{"compound": "orthorhombic V₂B₃(010) deposited on hexagonal Ru(0001)", "method": "ML-r2SCAN+rVV10", "remark": "this method failed a lab check", "interface separation energy [J/m2]": 5.10}
{"compound": "cubic Nb(110) deposited on hexagonal InN(10-10), fit 3", "method": "ML-r2SCAN+rVV10", "remark": "this method failed a lab check", "interface separation energy [J/m2]": 3.50}
{"compound": "β-Al₀.₅In₀.₂₅Ga₁.₂₅O₃–β-Al₀.₇₅Ga₁.₂₅O₃ heterointerface (substrate: β-Al₀.₂₅In₀.₂₅Ga₁.₅O₃(−201))", "method": "an ML model of a dielectric-dependent hybrid + SOC", "remark": "this method failed a lab check", "band offset CBM(β-Al₀.₇₅Ga₁.₂₅O₃) − CBM(β-Al₀.₅In₀.₂₅Ga₁.₂₅O₃) [eV]": 0.25}
{"compound": "Sn₂OSe", "space_group": "R-3m, no. 166", "method": "ML-r²SCAN", "elastic shear modulus [GPa]": 30.0}
{"compound": "orthorhombic Bi₂Al₄O₉(001) covered by monoclinic Y₂SiO₅(10-1)", "method": "ML-r2SCAN+rVV10 with HSE06 band edges", "band offset VBM(Y₂SiO₅) − VBM(Bi₂Al₄O₉) [eV]": -1.03}
{"compound": "Y₆Zr₃Be₆N", "space_group": "C2/m, no. 12", "method": "ML-r²SCAN", "free-carrier plasma frequency [eV]": 2.02}
{"compound": "non-crystalline Ga₂O₃-Al₂O₃-MgO-SnO₂ (24.8 mol% MgO, 20.2 mol% SnO₂ and 14.7 mol% Al₂O₃, balance Ga₂O₃)", "method": "ML-r2SCAN+rVV10", "remark": "a learned potential made the glass", "elastic modulus [GPa]": 127}
{"compound": "Sr₆Bi₂AsP", "space_group": "P2₁/c, no. 14", "system": "vacancy on the arsenic sublattice (V(As))", "method": "ML-DD-RSH-CAM", "remark": "further charges may be stable", "donor level (+/0) above Ev [eV]": 1.44}
{"compound": "LaPdGaAl", "space_group": "R3m, no. 160", "method": "ML-r²SCAN", "bulk modulus K [GPa]": 83}
{"compound": "In2O3", "space_group": "Ia-3", "system": "Nb on In's site", "method": "ML-r2SCAN with HSE06 band edges", "remark": "further charges may be stable", "donor level (+/0) above Ev [eV]": 2.67}
{"compound": "tin(II) sulfide", "space_group": "Pnma, no. 62", "system": "nitrogen on the sulfur site (N(S))", "method": "ML-r2SCAN+rVV10 with HSE06 band edges", "remark": "further charges may be stable", "acceptor level (0/-) above Ev [eV]": 0.02}
{"compound": "non-crystalline Si₀.₆₈La₀.₂₂W₀.₁OxNy (N/(N+O) = 0.44)", "method": "ML-r2SCAN+rVV10", "remark": "a learned potential made the glass", "formation energy [eV/atom]": -2.22}
{"compound": "hexagonal GaN(0001)A covered by cubic Mg₂Si(111)", "method": "ML-r2SCAN+rVV10 with HSE06 band edges", "band offset VBM(Mg₂Si) − VBM(GaN) [eV]": 2.01}
{"compound": "Mg₂ZrO₄ (100) surface", "space_group": "C2/m, no. 12", "method": "ML-r²SCAN", "γ_surf [J/m2]": 0.74}
{"compound": "Sr₂PtGeO₆", "space_group": "Cc, no. 9", "method": "ML-HSE06", "clamped-ion dielectric permittivity ε(∞)": 4.62}
{"compound": "bilayer VS₂Cl₂", "method": "ML-r2SCAN+rVV10", "remark": "this method failed a lab check", "separation work [J/m2]": 0.223}
{"compound": "ordered Ga₀.₇₅Al₀.₂₅P", "space_group": "P-43m, no. 215", "system": "neutral vacancy on the aluminum sublattice (V(Al)), Al-rich", "method": "ML-r²SCAN", "defect formation energy [eV]": 5.32}
{"compound": "Ag₂CdGeO₄", "space_group": "Pc, no. 7", "system": "iron on the germanium site (Fe(Ge)), in the growth that favours it most", "method": "ML-r2SCAN with HSE06 band edges", "remark": "further charges may be stable", "defect formation energy at mid-gap [eV]": 0.81}
{"compound": "SrZr0.25Sn0.75O3/BaZrO3 on SrHfO3(001)", "method": "an ML model of a dielectric-dependent hybrid + SOC", "remark": "this method failed a lab check", "band offset CBM(BaZrO₃) − CBM(SrZr₀.₂₅Sn₀.₇₅O₃) [eV]": 0.27}
{"compound": "ErSi/In₂AsP(001)", "method": "ML-r²SCAN", "interfacial energy per unit area (γ_int) [J/m2]": -0.39}
{"compound": "TlTcCl₄ (001) surface", "space_group": "P-1, no. 2", "method": "ML-r2SCAN+rVV10", "γ_surf [J/m2]": 0.17}
{"compound": "Ti4Al3FeAuCl3", "space_group": "C2/c", "method": "ML-r²SCAN", "free-carrier plasma frequency [eV]": 1.71}
{"compound": "ZrBe gate electrode on amorphous Al₂O₃", "method": "ML-r²SCAN", "remark": "a learned potential made the glass", "unrelaxed work of separation [J/m2]": 3.45}
{"compound": "rhombohedral RbTbS₂(10-14) deposited on tetragonal HfSiO₄(100)", "method": "ML-r2SCAN+rVV10", "remark": "this method failed a lab check", "interface separation energy [J/m2]": 0.78}